CsPaCuSeS3 (space group I-4m2); ML-r²SCAN+rVV10; energy of formation -1.33 eV per atom